crystal, symmetry, theory, estimated energy gap [eV]
C20H18NaN8O10, P-1, ML-hybrid DFT (HSE06), 2.4